Estimated by a model fitted to DFT

Compound & Theory & Remark & Work of separation W_sep [J/m²] \\
\hline
Mo(110) bonded to TiAl-terminated Ti3AlC(111) & surrogate r²SCAN+rVV10 & this method has passed no lab check, and failed one on pairs that react & 5.24 \\
Sb(0001) bonded to B-terminated ReB2(0001) & surrogate r²SCAN+rVV10 & this method has passed no lab check, and failed one on pairs that react & 0.47 \\
tetragonal Ti5Se4(110)/B2 HoMg(100) & surrogate r²SCAN+rVV10 & - & 1.78 \\
ZrSi2-type HfGe2(021)/tetragonal Sn(110) & surrogate r²SCAN+rVV10 & - & 1.3 \\
orthorhombic YGe(010)/zinc-blende ZnTe(110) & surrogate r²SCAN+rVV10 & this method failed a lab check: work of separation & 1.06 \\
Cmcm ZrGe2(010) on P6/mmm ThIr5(10-10) & surrogate r²SCAN+rVV10 & - & 3.7 \\
fcc Cu(111)/SiC(100) [F-43m] & surrogate r²SCAN+rVV10 & this method failed a lab check: work of separation & 4.27 \\
Pd(001) bonded to AlN(10−10) & surrogate r²SCAN+rVV10 & this method failed its lab check & 2.84 \\
Sn(100) bonded to N-terminated Ta2N(11−21) & surrogate r²SCAN+rVV10 & this method has passed no lab check, and failed one on pairs that react & 1.09 \\
rhombohedral PtTe(0001)/fcc Ag(111) & surrogate r²SCAN+rVV10 & - & 1.16 \\
P-6m2 TaN(11-20) on Pm-3m RuAl(100) & surrogate r²SCAN+rVV10 & - & 5.5 \\
orthorhombic Nb2C(100)/orthorhombic CaH2(001) & surrogate r²SCAN+rVV10 & this method failed a lab check: work of separation & 1.8 \\
P-3m1 MgCl2(0001) on C2221 Y3TaO7(110) & surrogate r²SCAN+rVV10 & - & 0.46 \\
tetragonal Zr5Te4(110)/α-Pt2Si(100) & surrogate r²SCAN+rVV10 & - & 1.63 \\
fcc Ni(111)/orthorhombic ThSe2(100) & surrogate r²SCAN+rVV10 & this method failed a lab check: work of separation & 1.61 \\
Sr(001) bonded to SnO2(100) & surrogate r²SCAN+rVV10 & this method failed a lab check: a work of adhesion's change between two substrates & 2.29 \\
orthorhombic Cu3Sn(001)/tetragonal CuInS2(103) & surrogate r²SCAN+rVV10 & this method failed a lab check: work of separation & 1.21 \\
tetragonal V3B2(201)/orthorhombic BaZnF4(010) & surrogate r²SCAN+rVV10 & this method failed a lab check: work of separation & 0.91 \\
P-6m2 MoP(10-11) on F-43m CdS(110) & surrogate r²SCAN+rVV10 & this method failed a lab check: work of separation & 1.7 \\
C2/m NbSb2(10-1) on Fm-3m YH2(111) & surrogate r²SCAN+rVV10 & - & 1.54 \\
Pnma ScAlO3(110) on P63mc AlN(10-10) & surrogate r²SCAN+rVV10 & - & 2.5 \\
monoclinic Pd7Se2(001)/WC-type MoP(0001) & surrogate r²SCAN+rVV10 & - & 3.88 \\
hexagonal TaS2(0001)/cubic SnTe(111) & surrogate r²SCAN+rVV10 & this method failed a lab check: work of separation & 0.58 \\
Tl(0001) bonded to AlN(11−20) & surrogate r²SCAN+rVV10 & this method failed its lab check & 0.68 \\